We used a machine-learned model to estimate what the named method would give for every value below; these are not calculations or measurements. Some random noise has been added.

If estimated r2SCAN meta-GGA is used for the Au(111)-on-ZrO2(001) (baddeleyite structure) interface carrying C impurities at 2.5e14 cm⁻² (remark: not checked against measurements), the resulting relaxed adhesion energy (work per area to split the interface, minimized over which surface keeps the impurity) is 0.7 J m-2.
The relaxed separation energy per unit area that estimated r2SCAN+rVV10 assigns to Sb(0001) on NiSi(111) (MnP structure) with H at 8.8 atoms per nm² trapped beneath the film (remark: this method has passed no lab check, and failed one on pairs that react) is 0.7 J m-2.
The short answer is that the estimated HSE06 hybrid DFT incremental interstitial binding energy for the Co interstitial attached to a vacancy whose nearest neighbours include four N in diamond-cubic germanium (remark: all defects neutral) is 0.4 eV.
If estimated HSE06 hybrid DFT is used for a bismuth-for-oxygen substitution complexed with a tantalum interstitial in B4 ZnO, the resulting binding energy (positive = bound) for neutral pair from neutral constituents is 1.7 eV.
Question: For the interface between Pd(001) and O-terminated PtCoO2(0001) (delafossite structure) containing H impurities at 2.4e14 cm⁻² (remark: not checked against measurements), what is the relaxed film-substrate work of separation in estimated r2SCAN meta-GGA? Answer: 1.22 J m-2.
The predicted segregation energy (negative when the best interface site is more stable than a site inside the semiconductor) for one Ga atom in place of a host Si atom located at the Si(100)/ZrIr2 (relaxed from COD 1522490) boundary (remark: an idealized interface), using estimated r2SCAN meta-GGA, is -0.8 eV.
In the estimated r2SCAN meta-GGA description of N substituting for Si at the junction of Sc5Si3 (Mn5Si3 type) and Si(111) (remark: an idealized interface), the segregation energy (minimum dopant energy over interface sites minus its energy within the semiconductor) is -3.2 eV.
In this work, the segregation energy for the K/Si(111) interface with Co at an interstitial site (remark: an idealized interface) at the estimated r2SCAN meta-GGA level is -1.0 eV.
